Calculated results with some random noise added

According to approximate HSE, Ni migration by the interstitial mechanism in HfSiO4 (I41/amd) (zircon-type, charge 0) has a migration energy barrier along the [0 0 1] direction of 0.22 eV.